Surrogate-model predictions

Within ML-estimated HSE06, Mo migration by the interstitial mechanism in BeO [P63mc] (wurtzite, charge +2) is found to have a migration barrier of 2.21 eV.
Within ML-estimated r2SCAN, Si migration by the vacancy mechanism in ZrO2 [P42/nmc] (tetragonal, on Zr's site, paired with a vacancy of Zr, charge -4) is found to have a migration barrier of 3.36 eV.